Surrogate-model predictions

compound  space group  case  method  remark  result
α-Al2O3  -  fluorine on the oxygen site next to interstitial potassium  estimated HSE06  -  binding energy (positive if they attract) (F_O(+1) + K_i(+1) → F_O–K_i(+2)) -0.34 eV
4H-SiC  -  Sn_Si-O_i complex  ML-predicted HSE06  -  binding energy of the neutral pair -0.11 eV
zircon-type HfSiO4  -  Be atom at an interstitial site beside Ta replacing a Hf atom  surrogate HSE06  -  binding energy (positive if they attract) (Ta_Hf(-3) + Be_i(0) → Ta_Hf–Be_i(-3)) 1.77 eV
hexagonal La2O3  P-3m1  Mg on La's site next to interstitial N  ML-estimated HSE06  -  Fermi-level-dependent binding energy at the conduction band's bottom 0.22 eV
silicon  -  nearest-neighbour pair of a single S atom replacing Si and Cr at an interstitial site  ML-estimated HSE06  -  binding energy for all-neutral constituents 1.4 eV
m-ZrO2  -  F on O's site next to interstitial Li  ML-predicted HSE06  -  pair binding energy for a Fermi level at mid-gap -0.15 eV
wurtzite GaN  -  N atom at an interstitial site beside Y in place of one Ga atom  estimated HSE06  shallow levels aren't counted  (+1/0) level measured from the valence band maximum 1.71 eV
Hf0.5Zr0.5O2 in hafnia's polar orthorhombic form, with Hf and Zr in alternate (001) planes  -  Ag_Zr-P_Hf complex  ML-HSE06  shallow levels aren't counted  +2/+1 thermodynamic level (from VBM) 0.43 eV
germanium-I  -  substitutional aluminum next to a vanadium interstitial  estimated HSE06  -  binding energy (positive if they attract) (between neutral defects) 1.25 eV
wurtzite AlN  -  nearest-neighbor pair of Zr in place of one Al atom and substitutional Sn on the Al sublattice  estimated HSE06  -  energy lowering upon pairing, Sn_Al(-1) + Zr_Al(-1) → Sn_Al–Zr_Al(-2) 1.03 eV
rhombohedral LaAlO3  -  Zn on the La sublattice adjacent to substitutional Fe on the Al site  surrogate HSE06  shallow levels aren't counted  thermodynamic +2/+1 level above the valence band 0.36 eV
β-Si3N4  -  Fe atom at an interstitial site beside a N vacancy  surrogate HSE06  shallow levels aren't counted  transition level above valence band (+3/+2) 0.04 eV
In0.5Ga0.5As, with In and Ga in alternate (001) planes (the real alloy is mostly random)  -  Re substituting for In and Re on the Ga sublattice on neighbouring sites  surrogate HSE06  -  binding energy (positive if they attract) (Fermi level at the conduction band's bottom) 0.47 eV
zinc-blende GaSb  -  S_Sb-Na_i complex  ML-HSE06  -  binding energy (positive if they attract) (between neutral defects) 0.52 eV
bixbyite Y2O3  -  Li-on-Y substitution with one Cu atom in an interstitial position as its nearest neighbour  estimated HSE06  -  association energy for Li_Y(-2) + Cu_i(+2) → Li_Y–Cu_i(0) 2.3 eV
β-Ga2O3  -  W_Ga-V_Ga pair in the 0 charge state  ML-estimated HSE06  -  energy barrier for diffusion (excluding formation) 2.86 eV
ceria (CeO2)  Fm-3m  nearest-neighbor pair of a Ga_Ce substitution and fluorine at an oxygen site  ML-estimated HSE06  shallow levels aren't counted  (0/-2) level measured from the valence band maximum 3.37 eV
zinc-blende ZnS  -  interstitial Si atoms carrying total charge 0  ML-estimated r2SCAN  -  diffusion barrier 0.77 eV
ferroelectric orthorhombic HfO2  -  As on Hf's site next to Re on Hf's site  ML-predicted HSE06  -  binding energy (positive if they attract) (As_Hf(+1) + Re_Hf(+3) → As_Hf–Re_Hf(+4)) 0 eV
C  Fd-3m  nearest-neighbour configuration of a vacant C site and an interstitial Fe atom  ML-HSE06  -  binding energy when E_F lies at mid-gap 6.52 eV
anatase TiO2  -  Ta on Ti's site next to Y on Ti's site  ML-HSE06  -  stabilization energy of the pair in Ta_Ti(+1) + Y_Ti(0) → Ta_Ti–Y_Ti(+1) -0.03 eV
bixbyite In2O3  -  interstitially diffusing Pd with charge +1  estimated HSE06  -  migration barrier 0.68 eV
zinc-blende InP  -  F_P-Sn_In pair  estimated HSE06  -  neutral-state association energy 0.82 eV
wurtzite ZnO  P63mc  one N atom in place of a host O atom adjacent to the Ta-on-Zn substitution  ML-HSE06  -  binding energy in the neutral charge state 2.43 eV